formula  symmetry  theory  shear modulus [GPa]
Li18Cd11In2Sn9S39  P1  ML-r2SCAN  15.0
Y2Cr3O12  Fddd, no. 70  ML-r2SCAN  30.1